monolayer h-BN on PtTe by ML-r2SCAN+rVV10 -> unrelaxed work of separation 0.3 J/m²
(21-30)-oriented AlCu2 surface (P63/mmc, hexagonal) by ML-r²SCAN -> work function 4.6 eV
Cr4GaB4 (P-4m2), (100) surface by ML-r²SCAN -> work function 4.5 eV
(114)-oriented InAu2MgBa surface (I-4m2, tetragonal) by ML-r²SCAN -> surface energy 0.7 J/m²
GaCu2BS4 (I-4, tetragonal), point defect Cs_Cu by ML-r2SCAN with HSE06 band edges (remark: further charges may be stable) -> transition level above valence band (0/-1) 2.4 eV
a-Ga2O3–TiO2–GeO2–SiO2 (22.7 mol% Ga2O3, 41.7 mol% TiO2, 24.5 mol% GeO2, 11 mol% SiO2) by ML-r2SCAN+rVV10 (remark: a learned potential made the glass) -> density 4.2 g/cm³
GaN channel with an amorphous Mg0.6Hf0.4O1.4 dielectric by ML-r2SCAN with hybrid band edges (remark: a learned potential made the glass; this method failed a lab check) -> electron barrier 1.6 eV
crystalline ZnC–amorphous HfSiO4 interface, interfacial oxygen 4.5 nm⁻² by ML-r²SCAN (remark: a learned potential made the glass; this method failed a lab check) -> effective work function 4.6 eV
Ca(001) on TaSi2(11−21) (C40 structure) by ML-r2SCAN+rVV10 (remark: this method failed a lab check) -> work of separation 1.9 J/m²
Ag8SeCl6 (R-3, rhombohedral) by ML-r²SCAN -> formation energy -0.5 eV per atom
1L-ZrSe3/Mo(111) by ML-r2SCAN+rVV10 with HSE06 band edges (remark: this method failed a lab check) -> electron barrier 0.2 eV
CoFe3Cr2P6O24 (R3, rhombohedral) by ML-r2SCAN+U and HSE06 -> static dielectric constant 10
Mn2KCl5 (Cmcm, orthorhombic) by ML-r2SCAN+U+rVV10 -> mean electron effective mass 6 electron masses
ScSb/3C-SiC(110) stack by ML-r2SCAN with HSE06 band edges (remark: this method failed a lab check) -> electron barrier 0.5 eV
FeAg2SiTe4 (I-42m, tetragonal), Ag_i migration, ion charge: 1, path: the easiest by ML-HSE06 on a learned potential's paths -> migration barrier 0.2 eV
Ag2ZnSe4Si4N4 (C2/c, monoclinic) by ML-r2SCAN+rVV10 -> shear modulus 36 GPa